Estimated by a model fitted to DFT

Q: What does ML-r²SCAN+rVV10 give for Pt3Si (11-1) on top of rhombohedral MoS2 (0001) (remark: this method failed a lab check: work of separation)?
A: The interfacial work of separation is 1.14 J/m².

Q: What does ML-r²SCAN+rVV10 give for VTc (111) on top of MgO2H2 (0001) (remark: this method failed a lab check: work of separation)?
A: The interfacial work of separation is 0.9 J/m².

Q: What does ML-r²SCAN+rVV10 give for DyNiSb (110) on top of CuAlTe2 (110)?
A: The interfacial work of separation is 1.42 J/m².

Task: estimate the ML-r²SCAN+rVV10 result for LaPb3 (110) on top of HoRh (110).
Answer: interfacial work of separation 2.07 J/m²

Q: What does ML-r²SCAN+rVV10 give for I4/mmm TiH2(101) on Pn-3m SiC2N4(111) (remark: this method failed a lab check: work of separation)?
A: The interfacial work of separation is 1.24 J/m².

Task: estimate the ML-r²SCAN+rVV10 result for NdCd (100) on top of Zr5Te4 (110).
Answer: interfacial work of separation 1.61 J/m²

Task: estimate the ML-r²SCAN+rVV10 result for LaVO4 (010) on top of InGaP2 (112) [zincblende (110)].
Answer: interfacial work of separation 0.84 J/m²

Task: estimate the ML-r²SCAN+rVV10 result for I4/mcm Cr5B3(001) on Pnma GeSe(001) (remark: this method failed a lab check: work of separation).
Answer: interfacial work of separation 3.57 J/m²

Q: What does ML-r²SCAN+rVV10 give for MnPd (110) on top of VNi3 (001)?
A: The interfacial work of separation is 4.14 J/m².

Q: What does ML-r²SCAN+rVV10 give for Al (111) on top of InTe (100)?
A: The interfacial work of separation is 0.81 J/m².

Task: estimate the ML-r²SCAN+rVV10 result for NbIr (110) on top of Y2Si2O7 (110) (remark: this method failed a lab check: work of separation).
Answer: interfacial work of separation 1.89 J/m²

Task: estimate the ML-r²SCAN+rVV10 result for TaSb2 (001) on top of hexagonal Co (0001).
Answer: interfacial work of separation 3.74 J/m²

Q: What does ML-r²SCAN+rVV10 give for Ni5Ge3 (100) on top of AgGaTe2 (101) (remark: this method failed a lab check: work of separation)?
A: The interfacial work of separation is 1.8 J/m².

Q: What does ML-r²SCAN+rVV10 give for CrO2 (100) on top of Sr3BiN (110) (remark: this method failed a lab check: work of separation)?
A: The interfacial work of separation is 1.99 J/m².

Task: estimate the ML-r²SCAN+rVV10 result for BaTe (100) on top of BaSrTi2O6 (110) [perovskite (100)].
Answer: interfacial work of separation 0.65 J/m²

Q: What does ML-r²SCAN+rVV10 give for Dy (10-10) on top of Ru2Si (100)?
A: The interfacial work of separation is 4.31 J/m².

Q: What does ML-r²SCAN+rVV10 give for Pmmn CuTe(001) on C2/c LuNbO4(110) (remark: this method failed a lab check: work of separation)?
A: The interfacial work of separation is 0.38 J/m².

Task: estimate the ML-r²SCAN+rVV10 result for HfB2 (10-11) on top of PrHg (110).
Answer: interfacial work of separation 2.25 J/m²

Task: estimate the ML-r²SCAN+rVV10 result for Fm-3m Ar(100) on P-1 HfZrO4(101) [baddeleyite (-101)].
Answer: interfacial work of separation 0.19 J/m²

Task: estimate the ML-r²SCAN+rVV10 result for SrZrN2 (10-14) on top of NdCuS2 (001).
Answer: interfacial work of separation 0.94 J/m²

Q: What does ML-r²SCAN+rVV10 give for TiS3 (001) on top of hexagonal Si3N4 (11-20)?
A: The interfacial work of separation is 0.92 J/m².

Q: What does ML-r²SCAN+rVV10 give for NbPd3 (112) on top of Tl (10-11)?
A: The interfacial work of separation is 2.01 J/m².

Q: What does ML-r²SCAN+rVV10 give for Ir(111) on Ga2O3(11−20) (corundum structure) (remark: this method failed a lab check: a work of adhesion's change between two substrates)?
A: The interfacial work of separation is 1.85 J/m².

Q: What does ML-r²SCAN+rVV10 give for Al (100) on top of Ba3In2O6 (001) (remark: this method failed a lab check: work of separation)?
A: The interfacial work of separation is 1.32 J/m².

Task: estimate the ML-r²SCAN+rVV10 result for ScAl3 (100) on top of Ir (111).
Answer: interfacial work of separation 5.1 J/m²

Task: estimate the ML-r²SCAN+rVV10 result for ZrSi2 (010) on top of NbSe3 (001).
Answer: interfacial work of separation 2.05 J/m²

Task: estimate the ML-r²SCAN+rVV10 result for AcH2 (111) on top of Ti (10-10).
Answer: interfacial work of separation 2.13 J/m²

Q: What does ML-r²SCAN+rVV10 give for Y5Ge3 (10-10) on top of MoP (10-11)?
A: The interfacial work of separation is 3.4 J/m².

Q: What does ML-r²SCAN+rVV10 give for RuB2 (100) on top of Ti2GaN (0001)?
A: The interfacial work of separation is 5.39 J/m².

Task: estimate the ML-r²SCAN+rVV10 result for YH2 (111) on top of Li (110).
Answer: interfacial work of separation 0.9 J/m²

Q: What does ML-r²SCAN+rVV10 give for ZrW2 (110) on top of hexagonal GaN (11-20) (remark: this method failed a lab check: work of separation)?
A: The interfacial work of separation is 3.29 J/m².

Task: estimate the ML-r²SCAN+rVV10 result for YF3 (010) on top of KCl (100).
Answer: interfacial work of separation 0.29 J/m²